A fitted model's guesses for possibly hypothetical materials:

## MnMgGe2O6 [C2/c, monoclinic], (100) face, from the bulk band edges
ML-DFT-HSE06 results
ionization potential: 5.50 eV

## LaSbS3 [Pna21], (120) surface, from the bulk band edges
ML-DFT-r2SCAN results
ionization potential: 5.09 eV

## Cs3Sc2N9H18 [R-3c, rhombohedral], (11-20) face, from the bulk band edges
ML-DFT-HSE06 results
ionization potential: 4.36 eV

## MgBa4TeO8 [Cmmm, orthorhombic], (010) face, from the bulk band edges
ML-DFT-HSE06 results
ionization potential: 4.28 eV

## Cr2HgSe3S [Imm2, orthorhombic], (011) face, from the bulk band edges
ML-DFT-HSE06 results
ionization potential: 5.54 eV

## Ca2TiO4 [I4/mmm], (101) surface, from the bulk band edges
ML-r2SCAN+U results
ionization potential: 5.10 eV

## C6H5K2CsO7 [P-1, triclinic], (001) face, from the bulk band edges
ML-r2SCAN+rVV10 results
ionization potential: 5.23 eV

## SnAg2Te2S [Cmc2_1, orthorhombic], (010) face, from the bulk band edges
ML-r2SCAN+rVV10 results
ionization potential: 5.17 eV

## MgMnMo3O8 [P63mc], (10-10) surface, from the bulk band edges
ML-DFT-HSE06 results
ionization potential: 6.06 eV

## NiAg2SiSe4 [I-42m], (001) surface, from the bulk band edges
ML-DFT-HSE06 results
ionization potential: 5.35 eV

## SnTe [P-4c2], (113) surface, from the bulk band edges
ML-r2SCAN+rVV10 results
ionization potential: 4.39 eV

## AgRb2As [Cmcm, orthorhombic], (150) face, from the bulk band edges
ML-DFT-r2SCAN results
ionization potential: 2.45 eV

## MgRb2B6O11 [C2/c, monoclinic], (100) face, from the bulk band edges
ML-DFT-HSE06 results
ionization potential: 7.19 eV

## WGaLaO6 [P2_1/c, monoclinic], (110) face, from the bulk band edges
ML-DFT-r2SCAN results
ionization potential: 7.33 eV

## MoScN3 [R3c, rhombohedral], (11-20) face, from the bulk band edges
ML-DFT-r2SCAN results
ionization potential: 6.38 eV

## Y2O3 [Pbcn, orthorhombic], (100) face, from the bulk band edges
ML-DFT-r2SCAN results
ionization potential: 4.98 eV